Estimated by a model fitted to DFT

Within surrogate HSE06, Sn on Zr's site next to interstitial H in monoclinic ZrO2 in P21/c is found to have a pair binding energy (E$_{F}$ at the CBM, energy cost of separating the pair) of -0.12 eV.
Within ML-estimated HSE06, a fluorine-on-sulfur substitution paired with an aluminum-on-molybdenum substitution in 2H-MoS$_{2}$ is found to have a pair binding energy ($\mathrm{Al_{Mo}}^{-2}$ + $\mathrm{F_{S}}^{+1}$ → ($\mathrm{Al_{Mo}}$–$\mathrm{F_{S}}$)$^{-1}$, energy cost of separating the pair) of 1.83 eV.
Within ML-HSE06, a titanium substitutional paired with a boron substitutional in diamond (C) is found to have a pair binding energy ($\mathrm{B_{C}}^{-1}$ + $\mathrm{Ti_{C}}^{+1}$ + h⁺ → ($\mathrm{B_{C}}$–$\mathrm{Ti_{C}}$)$^{+1}$, energy cost of separating the pair) of 2.34 eV.
Within surrogate HSE06, a platinum-on-carbon substitution paired with a boron-on-silicon substitution in beta-SiC is found to have a pair binding energy ($\mathrm{B_{Si}}^{-1}$ + $\mathrm{Pt_{C}}^{+2}$ → ($\mathrm{B_{Si}}$–$\mathrm{Pt_{C}}$)$^{+1}$, energy cost of separating the pair) of 2.9 eV.
Within estimated HSE06, a lithium-on-lanthanum substitution paired with an indium-on-lanthanum substitution in rhombohedral LaAlO$_{3}$ is found to have a pair binding energy ($\mathrm{In_{La}}^{+1}$ + $\mathrm{Li_{La}}^{+1}$ → ($\mathrm{In_{La}}$–$\mathrm{Li_{La}}$)$^{+2}$, energy cost of separating the pair) of 0.4 eV.
Within surrogate HSE06, interstitial nitrogen paired with interstitial manganese in diamond cubic Si in Fd$\bar{3}$m is found to have a pair binding energy ($\mathrm{Mn_{i}}^{+1}$ + $\mathrm{N_{i}}^{-1}$ → ($\mathrm{Mn_{i}}$–$\mathrm{N_{i}}$)$^{0}$, energy cost of separating the pair) of 2.37 eV.
Within ML-estimated HSE06, Ga on B's site next to a vacancy of N in BN in F-43m is found to have a pair binding energy (neutral pair from neutral constituents, energy cost of separating the pair) of 3.13 eV.
A magnesium-on-gallium substitution paired with a hafnium-on-gallium substitution in hexagonal GaN was studied in estimated HSE06, where its pair binding energy (E$_{F}$ at the VBM, energy cost of separating the pair) equals 0.41 eV.
An oxygen interstitial paired with an arsenic-on-hafnium substitution in m-HfO$_{2}$ was studied in surrogate HSE06, where its pair binding energy (Fermi level at the host's own trapped hole's level, energy cost of separating the pair) equals -0.05 eV.
Within ML-HSE06, a gallium interstitial paired with interstitial chromium in β-Ga$_{2}$O$_{3}$ in C2/m is found to have a pair binding energy (neutral pair from neutral constituents, energy cost of separating the pair) of 0.84 eV.
Cd on Hf's site next to La on Zr's site in HfZrO4 in Pc (an ordered alloy) was studied in estimated HSE06, where its pair binding energy ($\mathrm{Cd_{Hf}}^{0}$ + $\mathrm{La_{Zr}}^{-1}$ → ($\mathrm{Cd_{Hf}}$–$\mathrm{La_{Zr}}$)$^{-1}$, energy cost of separating the pair) equals 0.69 eV.
Al on W's site next to interstitial H in 2H-WSe2 in P63/mmc was studied in ML-predicted HSE06, where its pair binding energy ($\mathrm{Al_{W}}^{-2}$ + $\mathrm{H_{i}}^{+1}$ → ($\mathrm{Al_{W}}$–$\mathrm{H_{i}}$)$^{-1}$, energy cost of separating the pair) equals 1.13 eV.